Estimated by a model fitted to DFT

Formula, Functional, Remark, Work of separation [J/m²]
Fm-3m Al(110) on P6/mmm VB2(10-12), ML-estimated r2SCAN+rVV10, -, 3.1
Pm-3m PaIr3(110) on Fm-3m TiN(100), ML-estimated r2SCAN+rVV10, -, 3.2
Pbca HfO2(011) on R-3c Fe2O3(01-12), ML-estimated r2SCAN+rVV10, -, 2
YH₂(110) on a rhombohedral Al₂O₃(011̄2) substrate, ML-estimated r2SCAN+rVV10, this method failed a lab check: work of separation, 1.3
Fm-3m YH2(110) on C2/c ZnSiO3(100), ML-estimated r2SCAN+rVV10, this method failed a lab check: work of separation, 2.6
YCu₅(0001) on a Cu₂SnTe₃(010) substrate, ML-estimated r2SCAN+rVV10, -, 1.6
Ni₃Si(100) on an Ag(100) substrate, ML-estimated r2SCAN+rVV10, -, 3
Pd₂Ge(112̄1) on a trigonal GeO₂(101̄0) substrate, ML-estimated r2SCAN+rVV10, this method failed a lab check: work of separation, 2.1
I4/mcm Zr2Ni(101) on Fm-3m ThGe(100), ML-estimated r2SCAN+rVV10, -, 2.4
Li(111) on a Sr(101̄1) substrate, ML-estimated r2SCAN+rVV10, -, 0.8
WB(001) on a CuSe₂(101) substrate, ML-estimated r2SCAN+rVV10, -, 1.9
LaCuO₂(011̄2) on a CuGaS₂(101) substrate, ML-estimated r2SCAN+rVV10, -, 1
C2/m Ti8Se3(001) on Pnnm PtGe2(010), ML-estimated r2SCAN+rVV10, -, 2.5
MgCu₂(100) on a HoMg(110) substrate, ML-estimated r2SCAN+rVV10, -, 2.5
Fd-3m LaNi2(111) on F-43m AgI(111)B, ML-estimated r2SCAN+rVV10, this method failed a lab check: work of separation, 1.6
Pm-3m TiIr3(100) on Fm-3m HoS(100), ML-estimated r2SCAN+rVV10, -, 3